Please note that all values here are machine-learned estimates of the indicated method's results, not actual calculations or measurements. Some random noise has been added.

The estimated HSE06 result for the association energy (energy released on pairing, with all species neutral) of the In-on-Ge substitution directly beside Sn occupying one Ge site in SiGe (F-43m) is about 0.20 eV.
For a vacant site bordered by three Sn in substitutional positions in silicon with the Co_i defect attached (remark: all defects neutral), we find the estimated HSE06 interstitial-to-cluster binding energy to be 2.0 eV.
In the case of the first-neighbour pair formed by an extra Ta atom between lattice sites and an extra Cl atom between lattice sites in Si, the neutral-state binding energy from estimated HSE06 is 0.92 eV.
Applied to a vacancy whose nearest neighbours include one Sb and three P in germanium (remark: all defects neutral), estimated HSE06 gives the total binding energy as about 5.7 eV.
In this work, the pairing energy (isolated neutral defects minus neutral pair, positive if bound) for B on a host lattice site with Br at a site normally held by Ge as its nearest neighbour in germanium at the estimated HSE06 level is about 0.9 eV.
What does estimated HSE06 give for the pair binding energy (neutral charge states, negative if unbound) of As substituting for Si and an interstitial B atom side by side in SiGe, ordered as zinc blende (the real alloy is random)? 0.7 eV.
At the estimated HSE06 level, the binding energy for the Ru interstitial as a nearest neighbour of the Ag_Si substitutional defect in SiGe, ordered as zinc blende (the real alloy is random) (remark: all defects neutral) is 1.8 eV.
The estimated HSE06 functional places the pair binding energy (neutral charge states, negative if unbound) for the 1NN complex of C at an interstitial site with a substitutional Cl atom in Ge at 1.60 eV.
For a system consisting of C substituting for Ge and the Ga_Si substitutional defect on neighbouring sites in SiGe, ordered as zinc blende (the real alloy is random), the estimated HSE06 neutral-pair binding energy is 0.5 eV.
